| crystal | symmetry | functional | bulk/shear modulus ratio |
|---|---|---|---|
| PdIr4B4 | P-1 | ML-DFT-r2SCAN | 3.75 |
| CrLuTeO6 | P-31c | ML-r2SCAN+U | 1.96 |
| V35Ba3SiGe12 | I-4m2 | ML-DFT-r2SCAN | 1.76 |
| CsCu2NbTe4 | Ama2 | ML-r2SCAN+rVV10 | 1.86 |
| MoV3N4 | Fmm2 | ML-DFT-r2SCAN | 1.36 |
| AgYCaSe3 | Cmcm | ML-r2SCAN+rVV10 | 3.07 |
| Ag2Fe3U3Se10 | P-1 | ML-r2SCAN+rVV10 | 2.69 |
| Sc2SrF8 | C2 | ML-DFT-r2SCAN | 2.68 |